Machine-learning estimates for real and hypothetical materials:

crystal; space group; system; theory; remark; result
orthorhombic Cd1 S1 Se4 Zn4; Imm2, orthorhombic; point defect Fe(Cd); an ML model of the study of a defect (r²SCAN, against HSE06's band edges, with one trapped carrier's self-interaction removed); further charges may be stable; defect's formation energy in mid-gap, under the growth that favours it 0.20 eV
tetragonal Al1 In1 Te4 Zn2; I-42m, tetragonal; point defect Na(Zn), in the growth regime where the defect forms most readily; ML-r²SCAN+rVV10 with HSE06 band edges; further charges may be stable; formation energy with Fermi level in mid gap 0.28 eV
monoclinic Cu2 In2 S1 Se3; C2, monoclinic; point defect N(Se), in the growth regime where the defect forms most readily; ML-r²SCAN with HSE06 band edges; further charges may be stable; formation energy with Fermi level in mid gap 2.81 eV
monoclinic Cs1 O2 Sb1; C2/c, monoclinic; point defect Mg(Sb); an ML model of the study of a defect (r²SCAN+rVV10, against HSE06's band edges); further charges may be stable; defect's formation energy in mid-gap, under the growth that favours it 1.27 eV
triclinic Bi2 O20 Ti1 W5; P-1, triclinic; point defect P(i); an ML model of the study of a defect (r²SCAN, against HSE06's band edges); further charges may be stable; defect's formation energy in mid-gap, under the growth that favours it -0.88 eV
monoclinic As1 Be2 P3 Sn2; C2, monoclinic; point defect Mg(i); an ML model of the study of a defect (r²SCAN, against HSE06's band edges); further charges may be stable; defect's formation energy in mid-gap, under the growth that favours it 2.63 eV
orthorhombic La1 O3 Sb1; Pnma, orthorhombic; point defect N(O); an ML model of the study of a defect (r²SCAN, against HSE06's band edges, with one trapped carrier's self-interaction removed); further charges may be stable; defect's formation energy in mid-gap, under the growth that favours it 2.18 eV
SiO2; Pbcn; Si vacancy, in the growth that favours it most; ML-r²SCAN with HSE06 band edges; further charges may be stable; formation energy with Fermi level in mid gap 3.56 eV
Li3InP2; I-42d; P vacancy, in the growth that favours it most; ML-r²SCAN with HSE06 band edges; further charges may be stable; formation energy with Fermi level in mid gap 1.43 eV
Y3Ga5O12; Ia-3d; interstitial H; an ML model of the study of a defect (r²SCAN, against HSE06's band edges); further charges may be stable; defect's formation energy in mid-gap, under the growth that favours it 0.61 eV
monoclinic Ba1 Mo3 O10; P21/c, monoclinic; point defect La(Ba), in the growth regime where the defect forms most readily; ML-r²SCAN with HSE06 band edges; further charges may be stable; formation energy with Fermi level in mid gap -0.46 eV
tetragonal Ag1 Cu2 S4 Ta1; P-42m, tetragonal; point defect S(i), in the growth regime where the defect forms most readily; ML-r²SCAN+rVV10 with HSE06 band edges; further charges may be stable; formation energy with Fermi level in mid gap 1.39 eV
V2Mo7O26; Fmm2; Ta on Mo's site, in the growth that favours it most; ML-r²SCAN with HSE06 band edges; further charges may be stable; formation energy with Fermi level in mid gap 1.80 eV
monoclinic Al7 N8 Y1; Cm, monoclinic; point defect Mn(Al); an ML model of the study of a defect (r²SCAN, against HSE06's band edges); further charges may be stable; defect's formation energy in mid-gap, under the growth that favours it 0.81 eV
monoclinic Ca2 O4 Te1; C2/c, monoclinic; point defect N(Te), in the growth regime where the defect forms most readily; ML-r²SCAN with HSE06 band edges; further charges may be stable; formation energy with Fermi level in mid gap 3.37 eV
orthorhombic Mg3 O5 Ta1; Pmma, orthorhombic; point defect Sn(Ta), in the growth regime where the defect forms most readily; ML-r²SCAN with HSE06 band edges; further charges may be stable; formation energy with Fermi level in mid gap 1.11 eV
CuAl5Te8; C2; Al on Cu's site, in the growth that favours it most; ML-r²SCAN+rVV10 with HSE06 band edges; further charges may be stable; formation energy with Fermi level in mid gap 1.07 eV
cubic ordered Ga0.25Al0.75P; P-43m, cubic; point defect Mn(Al); an ML model of the study of a defect (r²SCAN, against HSE06's band edges, with one trapped carrier's self-interaction removed); further charges may be stable; defect's formation energy in mid-gap, under the growth that favours it 0.84 eV
monoclinic Ca2 Mg1 O6 W1; P21/c, monoclinic; point defect Al(i), in the growth regime where the defect forms most readily; ML-r²SCAN with HSE06 band edges; further charges may be stable; formation energy with Fermi level in mid gap -0.44 eV
orthorhombic Hg2 S3 Zn1; Cmc21, orthorhombic; point defect Ag(Zn), in the growth regime where the defect forms most readily; ML-r²SCAN with HSE06 band edges; further charges may be stable; formation energy with Fermi level in mid gap 0.60 eV
trigonal As4 Ge1 Mg2 Se1; P321, trigonal; point defect V(Ge), in the growth regime where the defect forms most readily; ML-r²SCAN+rVV10 with HSE06 band edges; further charges may be stable; formation energy with Fermi level in mid gap 2.04 eV
LaS2; Pnma; interstitial Br, in the growth that favours it most; ML-r²SCAN with HSE06 band edges; further charges may be stable; formation energy with Fermi level in mid gap 3.09 eV
K3NaGa4O8; Cmce; Ca on Na's site, in the growth that favours it most; ML-r²SCAN with HSE06 band edges; further charges may be stable; formation energy with Fermi level in mid gap -0.80 eV
Bi2Te2Se; R-3m; Sn on Bi's site, in the growth that favours it most; ML-r²SCAN+rVV10 with HSE06 band edges; further charges may be stable; formation energy with Fermi level in mid gap 0.25 eV